Estimates, from a fitted model

compound | ML-estimated highest phonon frequency ω_max [cm⁻¹]
Li2Cu(MoS4)2 = 523
Nd10ScIn3S21 (neodymium scandium indium sulfide) = 358
Rb2RhC2 (rubidium rhodium carbide) = 1910
YbIn0.8Ni1.2Cu = 235
MgAl2Se4 (magnesium aluminum selenide) = 432
CuClO2 = 856
P4mm TiFeBi0.83Nd0.17PbO6 = 709
Si0.93Al0.07O1.972H0.016 = 1233
Hf0.21Zr0.79SiO4 = 1019
Ca3MgTa2Te9 (calcium magnesium tantalum telluride) = 261
Ba0.85La0.15FeO2.833 (barium lanthanum iron oxide) = 649
Ca4Mg3Rh14 intermetallic = 294
Bi4TeO8 = 709
Hf1.8Zr1.2N2 = 543
CeTe2S6 = 412
SnBi3 intermetallic (P4/mmm) = 94.5